Task: estimate the ML-r²SCAN result for rhombohedral NbTiCN [R3m].
Answer: CIELAB lightness L* 71

Task: estimate the ML-r²SCAN result for tetragonal Ag2YScO4 [I-4].
Answer: elastic modulus c13 86 GPa